At the ML-DFT-r2SCAN level, BaGe(BO3)2 (space group R-3) (temperature: 300 K) shows an isotopically pure lattice thermal conductivity of 6 W/m-K.